Estimates from a network trained on simulations for materials that may not exist (not simulated directly).

ML-r2SCAN+rVV10 with HSE06 band edges run on Cd₃ZnTe₄ (No. 215), Yb_Cd (remark: further charges may be stable) finished: transition level ε(0/+) measured from the VBM = 0.30 eV
ML-HSE06 run on Sr5Pb2N6 (C2/c), N vacancy (remark: further charges may be stable) finished: transition level ε(0/+) measured from the VBM = 1.32 eV
ML-HSE06 run on SrSnO3 (I4/mcm), N on O's site (remark: further charges may be stable) finished: transition level ε(0/+) measured from the VBM = 1.31 eV
ML-r2SCAN+rVV10 with HSE06 band edges run on RbCoS₂ (No. 166), V_Rb (remark: further charges may be stable) finished: transition level ε(0/+) measured from the VBM = 0.23 eV
ML-r2SCAN+rVV10 with HSE06 band edges run on La₃NSe₃ (No. 14), Nᵢ (remark: further charges may be stable) finished: transition level ε(0/+) measured from the VBM = 1.15 eV
ML-HSE06 run on LaTiSi2O7 (C2), Hf on La's site (remark: further charges may be stable) finished: transition level ε(0/+) measured from the VBM = 2.83 eV
ML-r2SCAN with HSE06 band edges run on Ba₂Ca(BO₃)₂ (No. 166), V_O (remark: further charges may be stable) finished: transition level ε(0/+) measured from the VBM = 3.24 eV
ML-r2SCAN+rVV10 with HSE06 band edges run on Cs₂Be₂AsP (No. 8), V_Be (remark: further charges may be stable) finished: transition level ε(0/+) measured from the VBM = 0.31 eV